{"compound": "fluoborite (Mg3BO3F3)", "method": "ML-r²SCAN+rVV10", "estimated bandgap energy [eV]": 6.44}
{"compound": "Ca2Ge5N8", "space_group": "Cc", "method": "ML-r2SCAN meta-GGA", "estimated bandgap energy [eV]": 2.67}
{"compound": "Nb4SmSb6Te", "space_group": "Pm", "method": "ML-r²SCAN+rVV10", "remark": "4f levels left out", "estimated bandgap energy [eV]": 0.00}
{"compound": "MoAg2Ba6O11", "space_group": "Cmmm", "method": "ML-r²SCAN+rVV10", "estimated bandgap energy [eV]": 0.12}
{"compound": "CuLa5S3O18", "space_group": "P2/m", "method": "ML-r2SCAN meta-GGA", "estimated bandgap energy [eV]": 1.49}
{"compound": "Ta4LaN6", "space_group": "Cmcm", "method": "ML-r2SCAN meta-GGA", "estimated bandgap energy [eV]": 0.00}
{"compound": "MoLaCa2O6", "space_group": "C2/m", "method": "ML-r²SCAN+U", "estimated bandgap energy [eV]": 1.35}
{"compound": "La3P2Se", "space_group": "P-3m1", "method": "ML-r2SCAN meta-GGA", "estimated bandgap energy [eV]": 0.00}
{"compound": "Ni2Pr2Te", "space_group": "P-6m2", "method": "ML-r²SCAN+rVV10", "remark": "4f levels left out", "estimated bandgap energy [eV]": 0.00}
{"compound": "GaMn3Sc2", "space_group": "C2", "method": "ML-r2SCAN meta-GGA", "estimated bandgap energy [eV]": 0.00}
{"compound": "FeN2O6", "space_group": "Pbca", "method": "ML-r²SCAN+U", "estimated bandgap energy [eV]": 2.45}
{"compound": "Pt7FeMnCa3", "space_group": "P2/m", "method": "ML-r2SCAN meta-GGA", "estimated bandgap energy [eV]": 0.00}
{"compound": "Bi2Sr3Cs3Sb", "space_group": "I213", "method": "ML-r²SCAN+rVV10", "estimated bandgap energy [eV]": 1.30}
{"compound": "Ce2As2Se", "space_group": "Pnma", "method": "ML-r²SCAN+rVV10", "estimated bandgap energy [eV]": 0.00}
{"compound": "Pd4La3P4", "space_group": "P-31m", "method": "ML-r2SCAN meta-GGA", "estimated bandgap energy [eV]": 0.00}
{"compound": "CoNaH4", "space_group": "P4/nmm", "method": "ML-r2SCAN meta-GGA", "estimated bandgap energy [eV]": 0.08}
{"compound": "RbNaZn2Sb2", "space_group": "P-3m1", "method": "ML-r²SCAN+rVV10", "estimated bandgap energy [eV]": 0.81}
{"compound": "MgTiO3", "space_group": "Pnma", "method": "ML-r2SCAN meta-GGA", "estimated bandgap energy [eV]": 2.96}
{"compound": "Rh2Ag6O7", "space_group": "P-1", "method": "ML-r2SCAN meta-GGA", "estimated bandgap energy [eV]": 0.00}
{"compound": "BaHfPdPt", "space_group": "P-6", "method": "ML-r2SCAN meta-GGA", "estimated bandgap energy [eV]": 0.00}
{"compound": "AuRbSe11S", "space_group": "P1", "method": "ML-r²SCAN+rVV10", "estimated bandgap energy [eV]": 1.01}
{"compound": "ZnCuAgSiSe4", "space_group": "Pc", "method": "ML-r²SCANh", "estimated bandgap energy [eV]": 1.88}
{"compound": "OsVBr4Cl3", "space_group": "Pmn21", "method": "ML-r²SCAN+U+rVV10", "estimated bandgap energy [eV]": 0.48}
{"compound": "Ga4HgAs4S", "space_group": "I-4", "method": "ML-r2SCAN meta-GGA", "estimated bandgap energy [eV]": 0.62}